half-Heusler ZrRhSb, oxygen-on-antimony substitution; ML-r²SCAN with HSE06 band edges (remark: further charges may be stable); (−1/0) thermodynamic transition level above the valence band edge: 0.58 eV
CdS (F-43m), N on S's site; ML-HSE06 (remark: further charges may be stable); (−1/0) thermodynamic transition level above the valence band edge: 0.66 eV